Estimates from a network trained on simulations for materials that may not exist

IrO7V2 (space group Cmmm, no. 65) was studied in ML-r2SCAN+rVV10, where its B equals 119 GPa.
Cl2F5Hg2Rb3 (space group I4/mmm, no. 139) was studied in ML-r2SCAN+rVV10 shifted to the HSE06 gap, where its absorption threshold for vertical transitions at α = 1 μm⁻¹ equals 4.43 eV.
NPThZn (space group R-3m, no. 166) was studied in ML-r2SCAN + spin-orbit coupling, where its bandgap (r2SCAN, SOC included) equals 1.26 eV.
La7ZnNi12Sn16Pt4 (space group I-4m2) was studied in ML-DFT-r2SCAN, where its min. plasma freq. equals 2.62 eV.
Within ML-r2SCAN+rVV10, Na7Zn5 (space group C2/m, no. 12) is found to have an E_coh of 1.67 eV/atom.
The (0001) facet of Ba3O9PdTa2 (space group P-3m1, no. 164) was studied in ML-r2SCAN+U, where its half the trace of the surface stress tensor (tensile positive) equals -0.76 N/m.
Gd2MnPt15Se20Sr (space group P-3, no. 147) was studied in ML-r2SCAN+rVV10, where its κ_min equals 0.526 W/mK.
BiCdF5 (space group C2/c, no. 15) was studied in ML-r2SCAN shifted to the HSE06 gap, where its birefringence Δn at long wavelengths equals 0.033.
Ca2NbO4 (space group P63/mmc, no. 194) was studied in ML-r2SCAN+rVV10, where its elastic stiffness constant C13 equals 66 GPa.
Li4TlBiO6 (space group C2) was studied in ML-DFT-r2SCAN, where its elastic stiffness constant C66 equals 49.2 GPa.
Within ML-r2SCAN+U, Li2PbGeO4 (space group Pmn21) is found to have a max. phonon frequency of 802 cm^-1.
Within ML-DFT-r2SCAN, Sc8As3SeS4 (space group R-3m) is found to have an absorptive part of the interband relative permittivity at 3 eV of 7.09.